Surrogate-model predictions

Q: What does ML-estimated HSE give for B diffusing interstitially in monoclinic HfO2 (P21/c) (-1 charge state)?
A: The migration barrier is 1.75 eV.

Q: What does ML-estimated r²SCAN give for Mo diffusing interstitially in zincblende ZnTe (F-43m) (neutral)?
A: The migration barrier is 0.97 eV.